Properties predicted by machine learning

ML-r2SCAN+rVV10 with HSE06 band edges gives NiAl(110)/MgAl₂O₄(001) an n-SBH of 3.3 eV.
ML-DFT-r2SCAN predicts that a WSi₂/InAs(001) Schottky contact has an areal energy density of the interface of 1.9 J/m².
ML-HSE06 with spin–orbit coupling gives Mg0.3125Cd0.0625Zn0.625O/AlN on Mg0.3125Zn0.6875O(0001) (remark: this method failed a lab check) a valence band discontinuity ΔEv (positive if higher in Mg₀.₃₁₂₅Cd₀.₀₆₂₅Zn₀.₆₂₅O) of 0.2 eV.
ML-DFT-r2SCAN predicts that an YAu/SiGe(001) Schottky contact has an areal energy density of the interface of 0.0 J/m².
ML-r2SCAN+U gives the (111) triclinic La₄FeGa₃O₁₂ surface (P1̄) a surface energy σ of 1.3 J/m².
ML-r2SCAN with HSE06 band edges gives Cr vacancy in TlCrGeSeS3 (P21/m) (in the growth that favours it most) (remark: further charges may be stable) a formation energy (EF = Eg/2) of 1.6 eV.
ML-r2SCAN+rVV10 gives Rh(111)/Ti₂N(111) (remark: this method failed a lab check) a separation work of 4.4 J/m².
ML-DFT-r2SCAN gives CsZnGaF6 (Imma) (remark: without LO-TO splitting) a maximum zone-center phonon frequency (no LO-TO splitting) of 596 cm⁻¹.
ML-HSE06 with spin–orbit coupling gives In₀.₈₇₅Ga₀.₁₂₅As/AlAs, pseudomorphic on In₀.₆₂₅Al₀.₃₇₅As(001) (remark: this method failed a lab check) a valence band discontinuity ΔEv (positive if higher in In₀.₈₇₅Ga₀.₁₂₅As) of 0.4 eV.
ML-HSE06 with spin–orbit coupling predicts that GaN/In₀.₃₁₂₅Al₀.₁₈₇₅Ga₀.₅N, pseudomorphic on Al₀.₁₂₅Ga₀.₈₇₅N(101̄0) (remark: this method failed a lab check) has a valence band discontinuity ΔEv (positive if higher in GaN) of -0.2 eV.
ML-DFT-r2SCAN predicts that Sr3Zn8Cd4Se15 (P213) has an average electron effective mass of 0.17 mₑ.
ML-DFT-HSE06 predicts that N on Se's site in Se (P3121) (remark: further charges may be stable) has a (0/-) CTL above the VBM of 0.6 eV.
ML-DFT-HSE06 gives triclinic KAcMgBr₆ (P1) a predicted band-gap energy of 5.3 eV.
ML-r2SCAN+rVV10 predicts that glassy In₂O₃–Al₂O₃–B₂O₃ (78 mol% In₂O₃, 14 mol% Al₂O₃, 8 mol% B₂O₃) (remark: a learned potential made the glass) has a gravimetric density of 6.2 g cm⁻³.
ML-r2SCAN+rVV10 gives glassy Ge₄₃Sb₂₉Te₂₈ (at.%) (remark: a learned potential made the glass) a formation energy E_f of 0.1 eV/atom.
ML-DFT-r2SCAN gives glassy (SiO₂)₀.₅₁₅(CaO)₀.₄₅₄(Al₂O₃)₀.₀₃₁ (remark: a learned potential made the glass) a static relative permittivity εr of 8.
ML-DFT-r2SCAN gives orthorhombic MnV₃GaFe₉ (Amm2) a modulus of rigidity (G) of 88 GPa.
ML-r2SCAN with HSE06 band edges gives antisite germanium on the hafnium sublattice (Ge_Hf) in tetragonal Hf₂TiGeO₈ (I4̄) (remark: further charges may be stable) a (+/0) CTL above the VBM of 0.8 eV.
ML-DFT-r2SCAN gives rhombohedral Zr₄Sc₂Ti₂BiC₃ (R3m) a compression modulus of 116 GPa.
ML-r2SCAN+rVV10 predicts that glassy (TeO₂)₀.₅₂₅(WO₃)₀.₃₅(Bi₂O₃)₀.₀₉₃(HfO₂)₀.₀₃₃ (remark: a learned potential made the glass) has a gravimetric density of 6.4 g cm⁻³.
ML-DFT-HSE06 predicts that the (112̄0) hexagonal Ra₃MgSb₂O₉ surface (P6₃/mmc) (from the bulk band edges) has an ionisation energy of 7.1 eV.
ML-r2SCAN with HSE06 band edges predicts that Zr3Cu4Si2 on 6H-SiC(000-1) (remark: this method failed a lab check) has an n-SBH of 0.6 eV.
ML-HSE06 with spin–orbit coupling predicts that In₀.₄₃₇₅Al₀.₁₈₇₅Ga₀.₃₇₅As₀.₅Sb₀.₅/GaSb, pseudomorphic on In₀.₇₅Al₀.₂₅As(001) (remark: this method failed a lab check) has a valence band discontinuity ΔEv (positive if higher in In₀.₄₃₇₅Al₀.₁₈₇₅Ga₀.₃₇₅As₀.₅Sb₀.₅) of -0.4 eV.
ML-r2SCAN+rVV10 with HSE06 band edges gives MoSSe monolayer (S side down)/NbS₂ (remark: this method failed a lab check) an n-SBH of 1.5 eV.